Estimated by a model fitted to DFT

{"compound": "alpha-quartz SiO2", "space_group": "P3221", "system": "nearest-neighbour configuration of C at a site normally held by O and a single Sc atom replacing Si", "method": "surrogate HSE06", "remark": "shallow levels aren't counted", "location of ε(+1/0) above the valence band edge [eV]": 3.92}
{"compound": "4H-SiC", "system": "Ti on Si's site next to interstitial Mn", "method": "ML-estimated HSE06", "remark": "shallow levels aren't counted", "transition level above valence band (+2/+1) [eV]": 1.01}
{"compound": "monoclinic HfO2", "system": "first-neighbour pair formed by one S atom in place of a host O atom and a single Be atom replacing Hf", "method": "ML-predicted HSE06", "remark": "shallow levels aren't counted", "transition level above valence band (+6/+4) [eV]": 0.66}